## NaSbO3/PbSnO3 on KNb0.75Sb0.25O3(001)
an ML model of a dielectric-dependent hybrid with spin–orbit coupling results
remark: this method failed a lab check
valence band offset (NaSbO₃ relative to PbSnO₃): -1.09 eV

## interface of Ba₀.₅Pb₀.₅Zr₀.₅Ti₀.₅O₃ with PbSnO₃, pseudomorphic on SrZrO₃(001)
an ML model of a dielectric-dependent hybrid with spin–orbit coupling results
remark: this method failed a lab check
valence band offset (Ba₀.₅Pb₀.₅Zr₀.₅Ti₀.₅O₃ relative to PbSnO₃): 0.03 eV

## interface of Ba₀.₅Ca₀.₅Hf₀.₂₅Sn₀.₇₅O₃ with Ca₀.₅Pb₀.₅ZrO₃, pseudomorphic on KTaO₃(001)
an ML model of a dielectric-dependent hybrid with spin–orbit coupling results
remark: this method failed a lab check
valence band offset (Ba₀.₅Ca₀.₅Hf₀.₂₅Sn₀.₇₅O₃ relative to Ca₀.₅Pb₀.₅ZrO₃): -1.79 eV

## interface of β-(Al₀.₁₂₅Ga₀.₈₇₅)₂O₃ with β-Al₁.₂₅In₀.₂₅Ga₀.₅O₃, pseudomorphic on β-Al₂O₃(−201)
an ML model of a dielectric-dependent hybrid with spin–orbit coupling results
remark: this method failed a lab check
valence band offset (β-Al₀.₂₅Ga₁.₇₅O₃ relative to β-Al₁.₂₅In₀.₂₅Ga₀.₅O₃): 0.04 eV

## interface of Sr₀.₅Ca₀.₅Hf₀.₅Sn₀.₅O₃ with LaGa₀.₂₅Sc₀.₇₅O₃, pseudomorphic on PbHf₀.₂₅Ti₀.₇₅O₃(001)
an ML model of a dielectric-dependent hybrid with spin–orbit coupling results
remark: this method failed a lab check
valence band offset (Sr₀.₅Ca₀.₅Hf₀.₅Sn₀.₅O₃ relative to LaGa₀.₂₅Sc₀.₇₅O₃): -0.75 eV

## interface of PbTiO₃ with CaHf₀.₇₅Ti₀.₂₅O₃, pseudomorphic on Ba₀.₅Pb₀.₅TiO₃(001)
an ML model of a dielectric-dependent hybrid with spin–orbit coupling results
remark: this method failed a lab check
valence band offset (PbTiO₃ relative to CaHf₀.₇₅Ti₀.₂₅O₃): 1.43 eV

## β-Al0.25Ga1.75O3/β-Al0.25In0.5Ga1.25O3 on β-Al0.25In0.5Ga1.25O3(001)
an ML model of a dielectric-dependent hybrid with spin–orbit coupling results
remark: this method failed a lab check
valence band offset (β-Al₀.₂₅Ga₁.₇₅O₃ relative to β-Al₀.₂₅In₀.₅Ga₁.₂₅O₃): -0.05 eV

## interface of β-Al₀.₇₅In₀.₂₅GaO₃ with β-(Al₀.₇₅In₀.₂₅)₂O₃, pseudomorphic on β-Al₀.₅Ga₁.₅O₃(010)
an ML model of a dielectric-dependent hybrid with spin–orbit coupling results
remark: this method failed a lab check
valence band offset (β-Al₀.₇₅In₀.₂₅GaO₃ relative to β-Al₁.₅In₀.₅O₃): 0.26 eV

## interface of KNb₀.₇₅Sb₀.₂₅O₃ with CaSnO₃, pseudomorphic on LSAT(001)
an ML model of a dielectric-dependent hybrid with spin–orbit coupling results
remark: this method failed a lab check
valence band offset (KNb₀.₇₅Sb₀.₂₅O₃ relative to CaSnO₃): 0.47 eV

## interface of β-(In₀.₂₅Ga₀.₇₅)₂O₃ with β-(Al₀.₁₂₅Ga₀.₈₇₅)₂O₃, pseudomorphic on β-Al₁.₂₅In₀.₂₅Ga₀.₅O₃(−201)
an ML model of a dielectric-dependent hybrid with spin–orbit coupling results
remark: this method failed a lab check
valence band offset (β-In₀.₅Ga₁.₅O₃ relative to β-Al₀.₂₅Ga₁.₇₅O₃): 0.38 eV

## interface of PbZr₀.₂₅Hf₀.₇₅O₃ with Ba₀.₅Ca₀.₅ZrO₃, pseudomorphic on BaSnO₃(001)
an ML model of a dielectric-dependent hybrid with spin–orbit coupling results
remark: this method failed a lab check
valence band offset (PbZr₀.₂₅Hf₀.₇₅O₃ relative to Ba₀.₅Ca₀.₅ZrO₃): 1.16 eV

## interface of β-(Al₀.₆₂₅Ga₀.₃₇₅)₂O₃ with β-Al₀.₅In₀.₂₅Ga₁.₂₅O₃, pseudomorphic on β-In₀.₂₅Ga₁.₇₅O₃(−201)
an ML model of a dielectric-dependent hybrid with spin–orbit coupling results
remark: this method failed a lab check
valence band offset (β-Al₁.₂₅Ga₀.₇₅O₃ relative to β-Al₀.₅In₀.₂₅Ga₁.₂₅O₃): -0.35 eV

## interface of β-Al₁.₂₅In₀.₂₅Ga₀.₅O₃ with β-Al₀.₇₅In₀.₂₅GaO₃, pseudomorphic on β-Al₀.₇₅Ga₁.₂₅O₃(−201)
an ML model of a dielectric-dependent hybrid with spin–orbit coupling results
remark: this method failed a lab check
valence band offset (β-Al₁.₂₅In₀.₂₅Ga₀.₅O₃ relative to β-Al₀.₇₅In₀.₂₅GaO₃): -0.17 eV

## interface of La₀.₅Y₀.₅ScO₃ with KTaO₃, pseudomorphic on LaScO₃(001)
an ML model of a dielectric-dependent hybrid with spin–orbit coupling results
remark: this method failed a lab check
valence band offset (La₀.₅Y₀.₅ScO₃ relative to KTaO₃): -0.09 eV

## interface of PbHfO₃ with NaTa₀.₅Sb₀.₅O₃, pseudomorphic on NdScO₃(001)
an ML model of a dielectric-dependent hybrid with spin–orbit coupling results
remark: this method failed a lab check
valence band offset (PbHfO₃ relative to NaTa₀.₅Sb₀.₅O₃): 1.26 eV

## interface of BaHf₀.₅Sn₀.₅O₃ with La₀.₅Bi₀.₅InO₃, pseudomorphic on SrZrO₃(001)
an ML model of a dielectric-dependent hybrid with spin–orbit coupling results
remark: this method failed a lab check
valence band offset (BaHf₀.₅Sn₀.₅O₃ relative to La₀.₅Bi₀.₅InO₃): -1.14 eV